Estimates, from a fitted model

ML-estimated fundamental gap [electronvolts]:
EuSr2P2 = 1.1
Sr0.2Ca0.8O = 6.3
Ca3Pd3SO9 = 1.7
Ca2ZnAs2 = 1.5
Sb0.03P0.97 = 0.52
BiI0.47Br0.53O = 1.9
Ta0.9V0.1Cu3Se4 = 2.2
Li6PbO5 = 3.4
CaVNO2 = 1.9
Fe0.1Cr0.9ClO = 2.3
LiGa(SnS3)2 = 2.7
Cu0.97Al1.03Se1.9 = 2.7
Cd18Cs6Cu2S2Te21 = 1.6
Y2Ti0.88B1.12Se2O5 [#139] = 1.4
P4Ir = 0.50
BaGdLiSe3 = 2.7
KPr2InO5 = 3.9
Cu0.01Sb2Se0.06Ge1.94O [#62] = 0.8
CsV4Ag11O16 = 2.1
Cu2HgSn0.11Ge0.89S4 = 1.3
SbS2 = 1.7
Na0.6InAg0.4Br4O12 = 3.8
C6H4O5PMo = 2.7
B1.58Fe0.42O3 = 3.3
Sr2ZnSe3 = 2.8
PrZnAsS = 1.3
Na2As0.6PtS1.4 [#36] = 1.5
Sm2InSe2O6F5 = 4.7
GeC0.2N0.8 = 2.2
MgBiO3 = 2.1
Na3VW3O13 = 3.1
La3CuSe7S = 1.5